{"compound": "tetragonal CaB2C2", "space_group": "I4/mcm", "system": "O_{C} defect", "method": "ML-HSE06", "remark": "further charges may be stable", "(0/+) CTL above the VBM [eV]": 0.95}